| Formula | Method | Remark | Ideal work of separation (W_sep) [J/m2] |
|---|---|---|---|
| P-3m1 Ag2F(01-11) grown on I4/mmm Bi2O2Se(112) | ML-r²SCAN+rVV10 | this method failed a lab check | 0.9 |
| Im-3m Ta(100) on Pnnm In4Te3(010) | ML-r²SCAN+rVV10 | this method failed a lab check | 2.2 |
| Fm-3m Cu(100) on C2221 BaNb2O6(021) | ML-r²SCAN+rVV10 | this method failed a lab check | 0.7 |
| I41md TaP(001) grown on C2/c Y2MoO6(100) | ML-r²SCAN+rVV10 | this method failed a lab check | 2.6 |
| P-4m2 CdZnTe2(100) [zincblende (110)] grown on C2221 Y3TaO7(110) | ML-r²SCAN+rVV10 | this method failed a lab check | 0.7 |
| I41md TaAs(001) grown on Im-3m V(100) | ML-r²SCAN+rVV10 | this method failed a lab check | 4.9 |
| Pnma NiSi(011) on P21/c Pb2O3(10-1) | ML-r²SCAN+rVV10 | this method failed a lab check | 3.2 |
| Pnma TiSi(110) grown on Fm-3m CsH(110), fit 2 | ML-r²SCAN+rVV10 | this method failed a lab check | 1.0 |
| R-3m PtTe(0001) grown on I4/mmm RbAgO(110) | ML-r²SCAN+rVV10 | this method failed a lab check | 0.3 |
| Fm-3m Li2S(110) grown on Fd-3m CoGa2O4(100) | ML-r²SCAN+rVV10 | this method failed a lab check | 1.7 |
| Pm-3m SrHg(111) on P-3m1 Hf2N2S(0001) | ML-r²SCAN+rVV10 | this method failed a lab check | 1.1 |
| Pm-3m VIr3(110) grown on P63/mmc WSe2(0001) | ML-r²SCAN+rVV10 | this method failed a lab check | 1.4 |
| P4/mmm CuAu(110) grown on Pnma Pt2Ge3(100) | ML-r²SCAN+rVV10 | this method failed a lab check | 2.6 |
| Pm-3m PrB6(111) grown on Pnma YScO3(001) | ML-r²SCAN+rVV10 | this method failed a lab check | 1.6 |
| P4/mbm Hf3Si2(100) grown on Pnma ZrPtGe(100), fit 3 | ML-r²SCAN+rVV10 | this method failed a lab check | 4.2 |
| Fd-3m ZnAl2O4(110) grown on Pm-3m BaSnO3(100) | ML-r²SCAN+rVV10 | this method failed a lab check | 1.6 |